Approximate values: calculated results with some random noise added.

Our approximate r²SCAN estimate of the 3D migration barrier for In migration by the vacancy mechanism in Ge (Fd-3m, diamond-cubic, on Ge's site, paired with a vacancy of Ge, charge -1) (remark: At the lowest form or the saddle a carrier is only weakly bound, and spreads over much of the supercell) is 1.60 eV.
For the Cd-on-Ga or Cd-on-In substitutional defect at the interface of In0.5Ga0.5As on (001) InP (at a coverage of 1.43 × 10¹⁴ atoms cm⁻²), approximate r²SCAN gives the ΔE (substituting for Ga in In0.5Ga0.5As atomic layer 2, relative to the main interface site) as about 0.03 eV.
Property: conduction band offset of BaCu2O2 with respect to Na2Se; system: I41/amd BaCu2O2(001) on Fm-3m Na2Se(111); approximate r2SCAN+rVV10 with HSE06 band edges value: 0.81 eV.
With the approximate r²SCAN functional, the barrier to migration along the (0 0 1) plane for Fe diffusing interstitially in bulk 2H-molybdenum(IV) sulfide (neutral, unpaired electrons: 2) (remark: By the program's test, r2SCAN's top is a crossing of two electronic states, and not a smooth saddle; In r2SCAN, at the highest saddle, 1.0 electrons are in levels that lie above the host's conduction edge or under 0.15 eV below it, so they may be the host's, and the defect may not hold this charge there) works out to about 0.52 eV.
The predicted valence band offset of Ag2SiO3 with respect to Ag2O for P212121 Ag2SiO3(001) on Pn-3m Ag2O(110), using approximate r2SCAN+rVV10 with HSE06 band edges, is -0.83 eV.
Checked the approximate r²SCAN E_seg (relative to bulk Si0.75Ge0.25) for Zn in place of Ge or Si at the interface of Si on Si0.75Ge0.25(001) (0.83×10¹⁴ per cm²) (remark: the alloy is an ordered stand-in) and got about -0.04 eV.
Approximate r²SCAN puts the binding energy of the complex (P_Si^{•} + H_i^{•} → (P_Si–H_i)^{••}, > 0 is attractive) for P on Si's site next to interstitial H in zinc-blende SiGe (F-43m, an ordered alloy) (remark: P_Si–H_i(+2) can rearrange into a lower defect; P_Si(+1) can rearrange into a lower defect) at about -0.19 eV.
